Surrogate-model predictions for real and hypothetical materials (not calculations).

Calculations on the (112̄1) facet of GeLaRe₃Os (space group P6₃mc) with ML-DFT (r2SCAN) yield a workfunction of 3.87 eV.

Calculations on YPd3 on Ge(001) with ML-r2SCAN with HSE06 band edges (remark: this method failed a lab check) yield an n-type Schottky barrier of 0.53 eV.

Calculations on largely disordered LaW on amorphous Al2O3 with ML-DFT (r2SCAN) (remark: a learned potential made the glass) yield an unrelaxed work of adhesion of 3.49 J m⁻².

With ML-DFT (r2SCAN), we obtain for a neutral Va(Ga) center in VWGaSi₂ (space group Pmmn) (Ga-rich) an E_form of 1.24 eV.